scandium tantalum carbide Sc2TaC2 in C2/c, (10-1) surface plane by ML-BEEF-vdW, on RPBE's structures => adsorption energy ΔE_Cl calculated with the BEEF-vdW functional -2.75 eV
intermetallic HfAu12Sn3 in P4/mmm, (114) surface plane by ML-RPBE => hydrogen adsorption energy calculated with the RPBE functional 0.05 eV
cobalt aluminum germanide Co2AlGe in Fm-3m, (110) surface plane by ML-RPBE => carbon adsorption energy calculated with the RPBE functional 2.20 eV
Y7Te2Se6 in Fmmm, (113) surface by ML-r²SCAN => NH3 adsorption energy (r2SCAN) -1.03 eV
NdCu4Ag in F-43m, (210) surface by ML-RPBE => oxygen adsorption energy calculated with the RPBE functional -1.22 eV
marcasite-type chromium diantimonide, (101) surface plane by an ML model of the study of adsorption in HSE06 (starting from r2SCAN+rVV10's structures) => HSE06-calculated carbon adsorption energy ΔE_C 3.71 eV
Os11Pd5 in Pm-3m, (110) surface by ML-r²SCAN => r²SCAN adsorption energy of H -0.73 eV
Sn2SeS in P-4m2, (112) surface plane by ML-RPBE => hydrogen adsorption energy calculated with the RPBE functional 0.81 eV